Values estimated by a neural network

- CaCoN₃ [C2/m], at 300 K: ML-r2SCAN κ_lat without phonon-isotope scattering 2.9 W/(m·K)
- Cs₂Sr₂BiAsO₆ [P2₁], at 300 K: ML-r2SCAN κ_lat without phonon-isotope scattering 0.7 W/(m·K)
- CdSc₂Se₄ [Fd-3m], at 300 K: ML-r2SCAN κ_lat without phonon-isotope scattering 5 W/(m·K)
- HfV3PtO11 [P1], at 300 K: ML-r²SCAN+U κ_lat without phonon-isotope scattering 2.1 W/(m·K)
- CdReO₄Cl [C2/m]: ML-r2SCAN isotopically pure average lattice thermal conductivity at room temperature (r2SCAN, BTE) 0.8 W/(m·K)
- ordered Cd₀.₇₅Zn₀.₂₅Te [P-1], at 300 K: ML-r²SCAN+rVV10 κ_lat without phonon-isotope scattering 3.1 W/(m·K)
- ScFeCS [P6₃mc], at 300 K: ML-r2SCAN κ_lat without phonon-isotope scattering 17 W/(m·K)
- RbLiSe [P4/nmm], at 300 K: ML-r²SCAN+rVV10 κ_lat without phonon-isotope scattering 2.6 W/(m·K)
- Ho₄Mg₄HgTe₃Se₈ [Fd-3m]: ML-r²SCAN+rVV10 isotopically pure average lattice thermal conductivity at room temperature (r2SCAN, BTE) 1.4 W/(m·K)
- Bi₂NiO₄ [P2₁/c], at 300 K: ML-r2SCAN κ_lat without phonon-isotope scattering 1.8 W/(m·K)
- Ba₂UCrAu₂S₇ [C2/m], at 300 K: ML-r2SCAN κ_lat without phonon-isotope scattering 1.2 W/(m·K)
- Bi₂NiO₅ [P1], at 300 K: ML-r²SCAN+U κ_lat without phonon-isotope scattering 2.4 W/(m·K)
- Cu₃HgZn₂BSiTe₈ [P222]: ML-r2SCAN isotopically pure average lattice thermal conductivity at room temperature (r2SCAN, BTE) 2.3 W/(m·K)
- CaCrP₂O₇ [P2₁/c], at 300 K: ML-r²SCAN+U κ_lat without phonon-isotope scattering 2.5 W/(m·K)
- MgMoP₂ [I-42d], at 300 K: ML-r2SCAN κ_lat without phonon-isotope scattering 17 W/(m·K)
- Sc₇VSe₁₆S₈ [P2₁/m]: ML-r²SCAN+rVV10 isotopically pure average lattice thermal conductivity at room temperature (r2SCAN, BTE) 1.5 W/(m·K)
- Cs₃Y₂NpVS₇ [P-1], temperature: 300: ML-r²SCAN+rVV10 isotopically pure average lattice thermal conductivity at room temperature (r2SCAN, BTE) 2.4 W/(m·K)
- Cs2Tl2In2Hg7Se14 [C2], temperature: 300: ML-r²SCAN+rVV10 isotopically pure average lattice thermal conductivity at room temperature (r2SCAN, BTE) 0.27 W/(m·K)
- Ni₂HfGeO₆ [R3], at 300 K: ML-r²SCAN+U κ_lat without phonon-isotope scattering 11 W/(m·K)
- CrMoSbO₆ [P4₂nm], at 300 K: ML-r²SCAN+U κ_lat without phonon-isotope scattering 30 W/(m·K)
- Ba₅Ru₂O₁₀ [C222₁], at 300 K: ML-r2SCAN κ_lat without phonon-isotope scattering 1.1 W/(m·K)
- Ga₂Zr₄O₁₁ [P-1]: ML-r²SCAN+rVV10 isotopically pure average lattice thermal conductivity at room temperature (r2SCAN, BTE) 6 W/(m·K)
- CaGeN₂ [P-4m2], temperature: 300: ML-r2SCAN isotopically pure average lattice thermal conductivity at room temperature (r2SCAN, BTE) 22 W/(m·K)
- B₂Te₃ [Fddd]: ML-r2SCAN isotopically pure average lattice thermal conductivity at room temperature (r2SCAN, BTE) 2.7 W/(m·K)
- SrCo₁₂O₁₉ [P6₃/mmc]: ML-r2SCAN isotopically pure average lattice thermal conductivity at room temperature (r2SCAN, BTE) 14 W/(m·K)
- Ba₂BeN₂ [C2/m], at 300 K: ML-r2SCAN κ_lat without phonon-isotope scattering 2.6 W/(m·K)
- RbCd(CO₃)F [P-6c2], at 300 K: ML-r2SCAN κ_lat without phonon-isotope scattering 1.1 W/(m·K)
- DyYO₂Se [Pna2₁], temperature: 300: ML-r2SCAN isotopically pure average lattice thermal conductivity at room temperature (r2SCAN, BTE) 6 W/(m·K)
- CsCr₃S₅ [C2/m], at 300 K: ML-r2SCAN κ_lat without phonon-isotope scattering 7 W/(m·K)
- LuAgS2 [I41/amd]: ML-r²SCAN+rVV10 isotopically pure average lattice thermal conductivity at room temperature (r2SCAN, BTE) 1.6 W/(m·K)
- MgAs2 [Cmce], at 300 K: ML-r2SCAN κ_lat without phonon-isotope scattering 2.2 W/(m·K)
- Fe₄B₆O₁₃ [I-43m], at 300 K: ML-r²SCAN+U κ_lat without phonon-isotope scattering 23 W/(m·K)